# Neural-network predictions for materials that may not exist

When N_O in Ba4PtTi2O10 (Cmce, no. 64) (in the growth that favours it most) is calculated with ML-r2SCAN with HSE06 band edges (remark: further charges may be stable), the formation energy with Fermi level in mid gap is 3.69 eV. We ran ML-HSE06 + SOC on the interface of Ga0.375In0.625As with In0.1875Al0.8125As0.9375Sb0.0625 on a (001) InP substrate (remark: this method failed a lab check) and found that its hole barrier from the first layer into the second is 0.29 eV. We ran an ML model of a dielectric-dependent hybrid + SOC on AgNbO3/Ba0.5Pb0.5TiO3 on PrScO3(001) (remark: this method failed a lab check) and found that its electron barrier from the first layer into the second is 0.34 eV. We ran ML-r2SCAN with HSE06 band edges on I on O's site in AgBi3O2(PO4)2 (P1) (remark: further charges may be stable) and found that its transition level above valence band (0/-1) is 2.45 eV. When P6/mmm TaB2(0001) on F-43m ZnS(100) is calculated with ML-r2SCAN+rVV10 (remark: this method failed a lab check), the work of separation is 2.85 J/m². When Hf2TaMn3 (10-11) (P-3m1, no. 164) is calculated with ML-r²SCAN, the work function is 3.62 eV. We ran ML-r²SCAN on the (110) surface of CoMn2F6 (P42/mnm) and found that its surface energy is 0.61 J/m2. When Zr2ReB3 (041) (Cmcm, no. 63) is calculated with ML-RPBE, the adsorption energy of H by RPBE is -1.00 eV. We ran ML-r2SCAN with HSE06's shift on amorphous Si74Ni16Y10 oxide (remark: a learned potential made the glass; this method failed a lab check) and found that its estimated Tauc gap is 5.63 eV. When ZnGa2GeN4 (I-4, no. 82) is calculated with ML-r²SCAN, the hole mass is 1.03 m_e. We ran ML-HSE06 + SOC on the interface of Zn0.6875Mg0.3125O with Al0.625In0.375N on a (0001) GaN substrate (remark: this method failed a lab check) and found that its electron barrier from the first layer into the second is -0.47 eV. We ran ML-r2SCAN+U on Ce3Zr2Mn2Fe3F30 (P31, no. 144) and found that its estimated band gap is 0.77 eV. We ran ML-r²SCAN on Ba2NiPtZn6 (P3) and found that its estimated band gap is 0.00 eV. When LiMn31Pt8B12 (001) (Pm, no. 6) is calculated with ML-RPBE, the adsorption energy of N by RPBE is -0.77 eV. When the (11-3) surface of Zr7Ta3C8 (Pm) is calculated with ML-PBEsol, the surface energy is 2.14 J/m2. When ZnO(10-10) with an YSe overlayer is calculated with ML-r²SCAN, the interface energy is -2.78 J/m².